# Surrogate-model predictions for possibly hypothetical materials

1. Nb(110) on ε-TaN-structured TaN(11−20): ML-r2SCAN+rVV10 (remark: this method failed a lab check) work of adhesion (at most twice the metal's surface energy) 3.70 J/m²
2. La2AuSi2 (P63/mmc): ML-DFT (r2SCAN) interband ε2 (0.5 eV) 23.9
3. SrGe2O2V2 (P1): ML-DFT (r2SCAN) elastic constant (C13) 41 GPa
4. Mn2In4Ni4W3O18 (P-1), at 300 K: ML-r2SCAN+U heat capacity weighted anharmonic linewidth percent of frequency 3.51
5. CaRhAl (Pc): ML-DFT (r2SCAN) cohesive energy with spin-orbit coupling 4.34 eV/atom
6. NiIn2Te4 (P-3m1): ML-r2SCAN+rVV10 largest atomic moment 1.16 μB
7. Ti2Al15N13 (P4/mmm): ML-DFT (r2SCAN) colour CIELAB (L*) 59.7
8. HgZn3O4 (Pmn2_1), N on the O site (NO): ML-r2SCAN, against HSE06's band edges defect's deepest level, from the nearer band edge 0.435 eV
9. SrZnSe2 (Pnma): ML-r2SCAN + spin-orbit coupling conduction spin splitting 0.0 meV
10. Na(H3PO4)(HSeO4) (P2_1): ML-hybrid DFT (HSE06) electronic polarisability 11.7 Å³ per formula unit
11. Sr3Ga3Zr2NbO14 (P1): ML-hybrid DFT (HSE06) predicted least direct gap with spin-orbit coupling 5.23 eV
12. CuInSiSe4 (Cc): ML-DFT (r2SCAN) vibrational free energy (298 K) -30 meV/atom
13. Na3YP2 (P-3m1): ML-r2SCAN shifted to the HSE06 gap birefringence at 589 nm 0.212
14. LaIr (P6_3/mmc): ML-DFT (r2SCAN) spin polarisation at Fermi level -2 %
15. Tl4Sr8FeTiNb10O39 (P1): ML-r2SCAN+U density 5.91 g/cm³
16. Cu2InSi (Cmcm): ML-DFT (r2SCAN) states at the Fermi level 0.273 per eV per atom